Calculated results with some random noise added

approximate HSE06 run on HfSiO4 in I41/amd, first-neighbour pair formed by the La-on-Hf substitution and N occupying one O site (remark: La_Hf–N_O(+1) has rearranged away from the named sites; the host may rearrange around La_Hf–N_O(+1)) finished: ε(+1/0) referenced to the valence band edge = 1.3 eV
approximate HSE06 run on quartz (SiO2) in P3221, Ge on Si's site next to interstitial H finished: charge-conserving binding energy for Ge_Si(0) + H_i(+1) → Ge_Si–H_i(+1) = -0.25 eV